In0.375Al0.25Ga0.375As0.375Sb0.625/In0.5625Al0.4375As0.25P0.75 heterostructure on a (001) GaSb substrate / ML-HSE06+SOC (remark: this method failed a lab check) / valence band discontinuity ΔE_v (positive if higher in In0.375Al0.25Ga0.375As0.375Sb0.625) 0.56 eV
film of Mg3Ir on a-ZrO2 / ML-r²SCAN (remark: a learned potential made the glass) / work of adhesion W_ad for rigid separation 2.07 J m⁻²
LuCr2Ga2O9F3 (space group C2221) / ML-r²SCAN / conduction-band effective mass 5.4 m_0
C3H15W3As3Po4 (space group P-1) / ML-r²SCAN+rVV10 / heat of formation -0.04 eV/atom
Na2Cd3S6 (space group P1) / ML-HSE06 / estimated bandgap 2.27 eV
Pd in Ru at 550 K / ML-r²SCAN / grain-boundary segregation free energy ΔG_seg -0.39 eV
Al8Si7Ag7AuS30 (space group P21) / ML-HSE06 / electronic part of the relative permittivity (ε_el) 4.81
ScGa3P4 (space group Cmcm) / ML-HSE06 / estimated bandgap 1.24 eV
La4Co3Au (space group P4/mmm), (112) surface / ML-r²SCAN / E_ads(O) from r2SCAN -2.48 eV
ZnCoWO6 (space group P21/c) / ML-r²SCAN+U and HSE06 / low-frequency dielectric constant 22.4
film of crystalline Hf3BaN4 on a-Al2O3 / ML-r²SCAN (remark: a learned potential made the glass) / work of adhesion W_ad for rigid separation 1.60 J m⁻²
Sc3RuC4 on GaAs(110) / ML-r²SCAN with HSE06 band edges (remark: this method failed a lab check) / n-type Schottky barrier height 0.43 eV
a-Mg0.6Nb0.3La0.1O1.5 / ML-r²SCAN (remark: a learned potential made the glass) / static k value 17.2
Cu3(TeO3)2Cl2 (space group C2/m) / ML-r²SCAN / electronic part of the relative permittivity (ε_el) 4.64
a-Si0.94Ta0.04Mg0.02Ox / ML-HSE06 (remark: a learned potential made the glass) / estimated electronic band gap taking tail states into account 5.87 eV
SrBiO(BO3) (space group C2/m) / ML-HSE06, on the structure from r²SCANh / high-frequency dielectric constant (HSE06) 3.56